These calculated values have been blurred a little, so none is exact.

We report the approximate r²SCAN E(Ge site, bulk Si0.75Ge0.25) − E(main interface site) for Mg in place of Ge or Si at the interface of Si on Si0.75Ge0.25(001) (1.66×10¹⁴ per cm²) (remark: the alloy is an ordered stand-in) as 0.0 eV.
Our approximate r²SCAN estimate of the E(In site, bulk In0.5Al0.5As) − E(main interface site) for substitutional Mg on the Al, Ga or In site at the In0.5Al0.5As/In0.5Ga0.5As(001) heterointerface (1.44·10¹⁴ at./cm²) is about 0.18 eV.
For selenium occupying Ge or Si lattice sites at the interface of Si0.75Ge0.25 on (001)-oriented silicon (1.69·10¹⁴ at./cm²) (remark: the alloy is an ordered stand-in), we find the approximate r²SCAN relative energy (Si site in the 3rd Si atomic layer vs. main interface site) to be 0.05 eV.
Method: approximate HSE06; property: E(Ge site, bulk Si0.25Ge0.75) − E(main interface site); structure: substitutional C on Ge or Si sites at the Ge/Si0.25Ge0.75(001) interface (1.59·10¹⁴ at./cm²) (remark: the alloy is an ordered stand-in); value: about 0.04 eV.
As for a substitutional O impurity (As or P site) at the In0.5Al0.5As/InP(001) interface (1.43·10¹⁴ at./cm²), the E(P site, bulk InP) − E(main interface site) with approximate r²SCAN comes out at about 0.3 eV.
Approximate r²SCAN puts the E(Ga site, bulk In0.5Ga0.5As) − E(main interface site) for substitutional B on the Al, Ga or In site at the In0.5Al0.5As/In0.5Ga0.5As(001) heterointerface (1.44·10¹⁴ at./cm²) at about 0.02 eV.
For the energy at the In site in the second atomic layer of In0.25Ga0.75As relative to the main interface site of a substitutional Sn impurity (Ga or In site) at the In0.25Ga0.75As/GaAs(001) interface (1.56·10¹⁴ at./cm²), approximate r²SCAN yields about 0.06 eV.
